| formula | symmetry | case | method | WF [eV] |
|---|---|---|---|---|
| Ga3Sm5 | P4/ncc | (201) slab | ML-r2SCAN meta-GGA | 3.3 |